A fitted model's guesses for known or invented materials:

With ML-r2SCAN, we obtain for a-Ti61Ta22Na8N9 (at.%) (remark: a learned potential made the glass) a formation energy E_f of -0.10 eV atom⁻¹.
With ML-r2SCAN+rVV10 with HSE06 band edges, we obtain for 1L-WSSe (S side down) supported on ZrSiS (remark: this method failed a lab check) a Schottky barrier Φ_n of 0.88 eV.
Calculations on Sr5PdNb36O96 (space group Pm) with ML-r2SCAN yield an orientation-averaged linear expansion coefficient α(300 K) of 5.3 ppm/°C.
With ML-HSE06, we obtain for monoclinic Ag2GeTe3 (space group P21/c) an estimated band gap of 0.79 eV.
With ML-r2SCAN, we obtain for Be3ReO3N2H (space group Pm) (at 300 K) a lattice thermal conductivity κ_l in the absence of isotopic disorder of 46 W m⁻¹ K⁻¹.
With ML-HSE06, we obtain for the cubic MgBe3Se4 (100) surface (space group P-43m) (from the bulk band edges) a VBM depth below vacuum of 6.29 eV.
Calculations on hexagonal Y3CuGeS7 (space group P63) with ML-r2SCAN yield a high-frequency dielectric constant of 7.05.
With ML-r2SCAN+rVV10 with HSE06 band edges, we obtain for Im-3m Ta(110) on P42/ncm AuI(001) (remark: this method failed a lab check) a Schottky barrier Φ_n of 1.73 eV.
With ML-HSE06, we obtain for the (100) surface of cubic Ni2TiO4 (nickel orthotitanate) (space group Fd-3m) (from the bulk band edges) a VBM depth below vacuum of 7.78 eV.
Calculations on a Si substitutional on Ge in tetragonal Ag2BeGeO4 (space group I-4) with ML-r2SCAN with HSE06 band edges (remark: further charges may be stable) yield a (0/−1) level relative to the valence band maximum of 2.58 eV.
Calculations on cubic Sr3AsN (space group Pm-3m) with ML-HSE06 yield an estimated band gap of 1.13 eV.
Calculations on triclinic PbZnBP2O9 (space group P-1) with ML-r2SCAN yield a formation enthalpy of -2.17 eV atom⁻¹.
With ML-HSE06 + spin-orbit coupling, we obtain for the interface of InxGa1−xAs (x = 0.3125) with AlAs1−xSbx (x = 0.1875), (001) orientation, at the in-plane lattice constant of GaSb (remark: this method failed a lab check) a valence band offset (In0.3125Ga0.6875As relative to AlAs0.8125Sb0.1875) of 0.29 eV.
With ML-r2SCAN+rVV10, we obtain for 1L-MoSSe (Se side down) supported on ZrSiS an unrelaxed work of separation W_sep of 0.30 J/m^2.
Calculations on orthorhombic Ag4Bi2Se5 (space group Cmce) with ML-r2SCAN and r2SCAN+rVV10 yield a static dielectric constant κ of 41.1.
With ML-r2SCAN, we obtain for Ta3Ca on amorphous ZrO2 (remark: a learned potential made the glass; this method failed a lab check) an effective work function (EWF) of 3.55 eV.